Estimated by a model fitted to DFT

Within surrogate HSE06, Bi on Si's site next to vanadium (V, which isn't a vacancy) on Si's site in zinc-blende SiGe (F-43m) (an ordered alloy) is found to have a binding energy (positive if they attract) (Fermi level at mid-gap) of 0.34 eV.
The Sc–Cu complex (Sc_Mg–Cuᵢ) in magnesium oxide was studied in ML-estimated HSE06, where its binding energy (positive if they attract) (Fermi level at the conduction band's bottom) equals 0.85 eV.
Within ML-HSE06, the Cu–Sc complex (Cu_Si–Sc_Si) in alpha-quartz silica is found to have a binding energy (positive if they attract) (Cu_Si(-2) + Sc_Si(-1) → Cu_Si–Sc_Si(-3)) of -1.13 eV.
Within estimated HSE06, the Mo–Fe complex (Mo_Ga–Feᵢ) in gallium nitride is found to have a binding energy (positive if they attract) (Fermi level at mid-gap) of -0.11 eV.
The C–Fe complex (Cᵢ–Feᵢ) in α-aluminum oxide (R-3c) was studied in surrogate HSE06, where its binding energy (positive if they attract) (C_i(0) + Fe_i(+1) → C_i–Fe_i(+1)) equals 1.44 eV.
Within ML-predicted HSE06, the O–Ti complex (O_As–Ti_In) in CuAu-I ordered In₀.₅Ga₀.₅As (alloy in an ordered configuration) is found to have a binding energy (positive if they attract) (Fermi level at mid-gap) of -0.21 eV.
Within ML-predicted HSE06, the F–In complex (F_C–In_Si) in 4H-silicon carbide (P6₃mc) is found to have a binding energy (positive if they attract) (F_C(+3) + In_Si(-1) → F_C–In_Si(+2)) of 2.62 eV.
The In–Se complex (In_Ti–Se_O) in rutile titanium dioxide was studied in ML-estimated HSE06, where its binding energy (positive if they attract) (between neutral defects) equals 0.74 eV.
The Li–Mn complex (Li_Zn–Mnᵢ) in zinc oxide was studied in estimated HSE06, where its binding energy (positive if they attract) (between neutral defects) equals 3.15 eV.
The Mo–vacancy complex (Mo_Hf–V_O) in hafnon (hafnium silicate) was studied in ML-estimated HSE06, where its binding energy (positive if they attract) (Mo_Hf(-2) + v_O(-2) → Mo_Hf–v_O(-4)) equals 0.94 eV.
The Ba–O complex (Ba_Hf–Oᵢ) in baddeleyite-type hafnia was studied in ML-predicted HSE06, where its binding energy (positive if they attract) (Ba_Hf(0) + O_i(0) → Ba_Hf–O_i(0)) equals 1.6 eV.
Within ML-HSE06, Mg on In's site next to P on O's site in bixbyite In2O3 (Ia-3) is found to have a binding energy (positive if they attract) (between neutral defects) of 2.25 eV.
The As–Ni complex (As_B–Niᵢ) in h-boron nitride (P6₃/mmc) was studied in ML-estimated HSE06, where its binding energy (positive if they attract) (As_B(-2) + Ni_i(0) → As_B–Ni_i(-2)) equals 1.93 eV.
In on Ga's site next to Sb on Ga's site in beta-Ga2O3 (C2/m) was studied in ML-HSE06, where its binding energy (positive if they attract) (between neutral defects) equals 0.03 eV.
Within ML-HSE06, the P–Zn complex (P_O–Zn_Be) in wurtzite beryllium oxide is found to have a binding energy (positive if they attract) (P_O(+1) + Zn_Be(0) → P_O–Zn_Be(+1)) of 0.86 eV.
Within ML-HSE06, the Mg–O complex (Mg_La–Oᵢ) in hexagonal lanthana (P-3m1) is found to have a binding energy (positive if they attract) (Fermi level at the conduction band's bottom) of 0.27 eV.